{"compound": "tetragonal Au2Si2Sm", "space_group": "I4/mmm, no. 139", "method": "ML-r2SCAN", "bulk resistivity × electron mean free path [×10⁻¹⁶ Ω m²]": 17.2}
{"compound": "rhombohedral Mg3Mn8Sc9Y16", "space_group": "R3m, no. 160", "method": "ML-r2SCAN", "shear-wave speed cs [km s⁻¹]": 2.57}
{"compound": "Y2Zr2Ga5Co4Ni5", "space_group": "P2/m", "method": "ML-r2SCAN", "wavelength of the dip in reflectivity [nm]": 466}
{"compound": "LaAuSe2", "space_group": "R-3m", "method": "ML-r2SCAN+rVV10 shifted to the HSE06 gap", "RI at 589 nm (along c)": 2.87}
{"compound": "Ta3B4 deposited on GaSb(110)", "method": "ML-r2SCAN with HSE06 band edges", "remark": "this method failed a lab check", "hole Schottky barrier [eV]": 0.28}
{"compound": "orthorhombic Fe3Mg7O2", "space_group": "Cmmm, no. 65", "method": "ML-r2SCAN", "spin polarization at EF [%]": -19}
{"compound": "monoclinic Ag3Br2F6Ta", "space_group": "C2/m, no. 12", "method": "ML-r2SCAN", "energy separation between the two lowest conduction bands [eV]": 1.17}
{"compound": "rhombohedral BaCaGa4O8", "space_group": "R3m, no. 160", "method": "ML-r2SCAN", "11 component of the elastic stiffness tensor in Voigt notation [GPa]": 193}
{"compound": "triclinic O3Pb2Zr7", "space_group": "P1, no. 1", "method": "ML-r2SCAN", "maximum plasma frequency [eV]": 2.44}
{"compound": "cubic NSc3Sn", "space_group": "Pm-3m, no. 221", "method": "ML-r2SCAN", "mean atomic volume [Å3/atom]": 17.5}
{"compound": "triclinic Cu3O14P4Zn", "space_group": "P1, no. 1", "method": "ML-r2SCAN+U", "mean atomic volume [Å3/atom]": 11.5}
{"compound": "orthorhombic Au2Ca3Co2", "space_group": "Cmmm, no. 65", "method": "ML-r2SCAN", "reflectivity at the bottom of the spectral dip [%]": 49.1}
{"compound": "orthorhombic CoPt2W", "space_group": "Pmmn, no. 59", "method": "ML-r2SCAN", "ε2^inter(1 eV)": 39.6}
{"compound": "Cu3AuBa8", "space_group": "R-3", "method": "ML-r2SCAN+rVV10", "ε2^inter(1.5 eV)": 14.9}
{"compound": "rhombohedral As12CaO48TeTi8", "space_group": "R-3, no. 148", "method": "ML-r2SCAN+U shifted to the HSE06 gap", "589 nm absorption coefficient due to k-conserving transitions [per μm]": 0.0}
{"compound": "tetragonal S16SrZr8", "space_group": "P-4m2, no. 115", "method": "ML-r2SCAN+rVV10", "spectral reflectance R(λ) at 650 nm [%]": 23.9}
{"compound": "C11H14SeNbO2", "space_group": "P-1", "method": "ML-r2SCAN+rVV10 shifted to the HSE06 gap", "real refractive index (589 nm)": 1.99}
{"compound": "triclinic MgO8Se2Sn", "space_group": "P-1, no. 2", "method": "ML-r2SCAN+U shifted to the HSE06 gap", "direct absorption onset at α = 10 μm⁻¹ [eV]": 5.18}
{"compound": "LaZn2", "space_group": "Imma", "method": "ML-r2SCAN", "33 component of the elastic stiffness tensor in Voigt notation [GPa]": 77}
{"compound": "monoclinic GaGe5La6Nb7", "space_group": "P2/m, no. 10", "method": "ML-r2SCAN", "tensile modulus [GPa]": 91}
{"compound": "triclinic Fe6O7", "space_group": "P-1, no. 2", "method": "ML-r2SCAN+U", "highest phonon frequency ω_max [1/cm]": 590}
{"compound": "TeZnO4", "space_group": "Cc", "method": "ML-r2SCAN", "ionic dielectric constant": 8.3}
{"compound": "Sr5Pb4SbO15", "space_group": "C2/m", "method": "ML-r2SCAN", "mean atomic volume [Å3/atom]": 14.8}
{"compound": "orthorhombic N4O3Ta4Tc15", "space_group": "Cmmm, no. 65", "method": "ML-r2SCAN", "net magnetic moment μ [μB per atom]": 0.000}